At the ML-r²SCAN level, Ce2Fe15Mg2 [R-3m, No. 166] (remark: probably metallic, and in good metals electrons carry most of the heat) shows a κ_L,min of 1.0 W/(m·K). At the ML-r²SCAN level, Bi3SbO3 [C2/m, No. 12] shows a shear sound velocity of 1.4 km/s. At the ML-r2SCAN+rVV10 level, Li5Zr32Ge4 [P4mm] shows a magnetic moment per atom of 0.00 μB/atom. According to ML-r2SCAN+U, Ca2NbGa4CoO11 [Fm-3m] has a magnetic moment per atom of 0.01 μB/atom. At the ML-r²SCAN level, MnPd15Zn4 [P4/mmm] shows a degree of spin polarisation at the Fermi energy of -12 %. According to ML-r²SCAN, Ba8Si9Sn3As4 [P-6m2, No. 187] has a stiffness coefficient c11 of 78 GPa. At the ML-r²SCAN level, MgHgTe2 [Cm, No. 8] shows a maximum shear piezoelectric coefficient d of 8 pC/N. According to ML-r²SCAN, In24Ga4Ni15Rh5 [P6_3/mmc, No. 194] has a reflectivity (450 nm) of 49 %. At the ML-r2SCAN+rVV10 level, BeCdS2 [Pmn2_1, No. 31] shows an energy of cohesion of 3.8 eV per atom. At the ML-r²SCAN level, CdAlAs [Pnma] shows an absorptive part of the interband relative permittivity at 0.75 eV of 8. According to ML-r²SCAN, ZnWN2 [P6_3mc, No. 186] (evaluated at temperature T = 300 K) has a lattice thermal conductivity κ_l in the c direction of 15 W/(m·K). According to ML-r²SCAN, KSr4PdF15 [P-1, No. 2] has a highest LO phonon frequency at Γ of 584 cm⁻¹. According to ML-r2SCAN+rVV10, CaLa2InC [P4/mmm] has a reflectivity (550 nm) of 44 %. At the ML-r2SCAN+rVV10 level, C8H4Cu3IN8 [C2/m] shows a κ_L,min of 1.0 W/(m·K). At the ML-r²SCAN level, Ba2AgGaO4 [P4/mmm, No. 123] shows a Debye-averaged speed of sound of 2.6 km/s. At the ML-r2SCAN+rVV10 level, Ca2Zr2BiAl [P4mm, No. 99] shows a Re(ε) at 633 nm of 4.